Predictions of a model fitted to DFT for real and hypothetical materials (not calculations).

[ML-HSE] Ca6Hf3Ti5Mn12O34 (space group P2/m): estimated VBM–CBM gap = 2.73 eV
[ML-evGW0] LiGdCdH12Ir2 (space group F-43m, No. 216): estimated VBM–CBM gap = 4.83 eV
[ML-HSE] GeTaSe4 (space group C2/m, No. 12): estimated VBM–CBM gap = 0.00 eV
[ML-HSE] InBiCa2O6 (space group R-3, No. 148): estimated VBM–CBM gap = 2.73 eV
[ML-HSE06+D3] Mg2ScAl5Te5S6 (space group R-3m): estimated VBM–CBM gap = 2.58 eV
[ML-HSE] TaCO4 (space group R-3, No. 148): estimated VBM–CBM gap = 4.41 eV
[ML-HSE] Ca2TeO5 (space group Cmm2, No. 35): estimated VBM–CBM gap = 4.07 eV
[ML-G0W0 with spin-orbit coupling] Sn3Ga2Mg3O12 (space group C2, No. 5): estimated VBM–CBM gap = 4.74 eV
[ML-HSE] ScGa2AlO6 (space group C2/c): estimated VBM–CBM gap = 5.16 eV
[ML-HSE] V2Y2SrO7 (space group I4mm, No. 107): estimated VBM–CBM gap = 2.03 eV
[ML-HSE] Bi3PO7 (space group P-1, No. 2): estimated VBM–CBM gap = 4.03 eV
[ML-HSE] AlZn2NaSe4 (space group I-42m, No. 121): estimated VBM–CBM gap = 2.69 eV
[ML-HSE] Mn3(PO4)2 (space group Cmce): estimated VBM–CBM gap = 4.77 eV
[ML-HSE] Ag6Na3Cs3XeI12Br2 (space group Cc, No. 9): estimated VBM–CBM gap = 2.04 eV
[ML-HSE] Bi16Hg6Cs2Te3 (space group P2/m, No. 10): estimated VBM–CBM gap = 0.06 eV
[ML-HSE] Li2NaAsO4 (space group Pmn21, No. 31): estimated VBM–CBM gap = 6.13 eV
[ML-DD-RSH-CAM with spin-orbit coupling] HgGa2Te4 (space group I-4): estimated VBM–CBM gap = 1.43 eV
[ML-DD-r²SCANH with spin-orbit coupling] TiNa2O2S (space group C2/c, No. 15): estimated VBM–CBM gap = 4.95 eV
[ML-HSE] Al8Mg7GeO8N8 (space group P1, No. 1): estimated VBM–CBM gap = 3.05 eV
[ML-HSE] Nb4V2Si3Te18 (space group C2/m): estimated VBM–CBM gap = 0.18 eV
[ML-HSE] SrMgPt2Al2 (space group R3m): estimated VBM–CBM gap = 0.00 eV
[ML-HSE] Y8C4SeS3 (space group Pm, No. 6): estimated VBM–CBM gap = 0.23 eV
[ML-HSE] YbBiCu2O6 (space group R-3, No. 148): estimated VBM–CBM gap = 2.29 eV
[ML-HSE] Rb3BaGe2Br9 (space group P-3m1): estimated VBM–CBM gap = 2.69 eV